Properties predicted by machine learning

[ML-r2SCAN+rVV10] Ru(0001)/BaMg2As2(0001) interface (remark: this method failed a lab check): ideal work of separation = 2.00 J m⁻²
[ML-DFT-r2SCAN] Si(001)/TiNi3 interface, with Pt segregation: interfacial energy per unit area (γ_int) = 0.24 J m⁻²
[ML-r2SCAN+rVV10] Ga7Cu4AgRh2 in C2, #5, (30-2) slab: E_vac − E_F = 4.64 eV
[ML-DD-RSH-CAM] Y3SbO7 in C222_1, #20, O monovacancy (VO) (remark: further charges may be stable): (0/−) level relative to the valence band maximum = 5.03 eV
[ML-r2SCAN+rVV10] Dy4Zn3Hg9Se18 in Cc, #9, Hg–Zn exchange defect, charge: 0: E_f (close antisite pair) = -0.06 eV
[ML-DFT-r2SCAN] amorphous Ti39Fe42Ta19 (remark: a learned potential made the glass; the modulus is about 15% above a fully relaxed glass's): Young's modulus E = 112 GPa
[ML-DFT-r2SCAN] NaGaGe3 in Pnma, #62: bulk modulus B = 53 GPa
[ML-r2SCAN and r2SCAN+rVV10] Rb7Li9Hf2Br24 in P1, #1: low-frequency dielectric constant = 7.8